Machine-learning estimates, not calculations

Compound; Theory; Ideal work of separation (W_sep) [J m⁻²]
Pnnm NiSb2(101) on P6/mmm CoSn(0001); surrogate r2SCAN+rVV10; 2.31
P4/nmm ZrSiS(001) on P6/mmm YCu5(10-10); surrogate r2SCAN+rVV10; 1.76